compound & space group & case & functional & remark & ionization potential (IP) [eV] \\
\hline
Sr$_{3}$SiO (210) surface & Pm$\bar{3}$m & from the bulk band edges & ML-HSE06 hybrid DFT & - & 2.46 \\
CsAlI$_{4}$ (cesium tetraiodoaluminate) & P2$_{1}$/c & (100) face, from the bulk band edges & ML-r2SCAN+rVV10 & - & 6.31 \\
Ba2InTaO6 & Fm-3m & (110) surface, from the bulk band edges & ML-HSE06 hybrid DFT & - & 7.02 \\
In5AlCl8 & F-43m & (100) surface, from the bulk band edges & ML-r2SCAN+rVV10 & - & 5.93 \\
Tb$_{3}$ScO$_{6}$ (010) surface & Cmc2$_{1}$ & from the bulk band edges & ML-r2SCAN meta-GGA & 4f levels left out & 6.74 \\
BaCaSi (001) surface & Pnma & from the bulk band edges & ML-HSE06 hybrid DFT & - & 2.23 \\
Rb$_{3}$La$_{2}$Al$_{5}$Au$_{2}$S$_{12}$ (0001) surface & R$\bar{3}$m & from the bulk band edges & ML-r2SCAN+rVV10 & - & 3.74 \\
Ra2AgIrO6 & P-1 & (100) surface, from the bulk band edges & ML-HSE06 hybrid DFT & - & 5.11 \\
Na$_{3}$Y$_{4}$TeOF$_{19}$ (01$\bar{1}$) surface & P1 & from the bulk band edges & ML-HSE06 hybrid DFT & - & 9.35 \\
AsTm3S6 & P21/m & (100) surface, from the bulk band edges & ML-HSE06 hybrid DFT & 4f levels left out & 5.84 \\
BaCa(CO$_{3}$)$_{2}$ (barium calcium carbonate) & P2$_{1}$/m & (30$\bar{1}$) face, from the bulk band edges & ML-r2SCAN meta-GGA & - & 6.15 \\
Ti$_{2}$Pd$_{2}$PBi (101) surface & I$\bar{4}$2d & from the bulk band edges & ML-HSE06 hybrid DFT & - & 4.38 \\
CuTc2O8 & P-1 & (001) surface, from the bulk band edges & ML-HSE06 hybrid DFT & - & 9.49 \\
TbN & Fm-3m & (100) surface, from the bulk band edges & ML-r2SCAN meta-GGA & 4f levels left out & 3.37 \\
MgMnB$_{2}$O$_{5}$ (10$\bar{2}$) surface & P$\bar{1}$ & from the bulk band edges & ML-HSE06 hybrid DFT & - & 6.19 \\
ScAlTe3O9 & P4/m & (211) surface, from the bulk band edges & ML-r2SCAN meta-GGA & - & 6.81 \\